Estimates from a network trained on simulations for known or invented materials

IrRb₂Br₄Cl₂ (I4/mmm) by ML-r2SCAN+rVV10 (remark: without LO-TO splitting) => highest phonon wavenumber at q = 0 (without LO–TO splitting) 310 cm-1
Sr2Rb2S3 (C2/m) by ML-DFT-r2SCAN (remark: without LO-TO splitting) => highest phonon wavenumber at q = 0 (without LO–TO splitting) 258 cm-1
Al0.75Ga0.25Sb/In0.0625Al0.9375As0.25Sb0.75 on InSb(001) by ML-HSE06+SOC (remark: this method failed a lab check) => conduction band lineup (In₀.₀₆₂₅Al₀.₉₃₇₅As₀.₂₅Sb₀.₇₅ measured from Al₀.₇₅Ga₀.₂₅Sb) -0.1 eV
Hf₂Sr (P6₃/mmc) by ML-DFT-PBEsol => room-temperature resistivity 82 μΩ·cm